# A fitted model's guesses

Q: What does an ML model of a dielectric-dependent hybrid+SOC give for the AgNbO₃/K₀.₅Ag₀.₅Ta₀.₇₅Sb₀.₂₅O₃ heterojunction on a (001) LaAlO₃ substrate (remark: this method failed a lab check)?
A: The conduction-band offset (second layer minus the first layer) is 0.88 eV.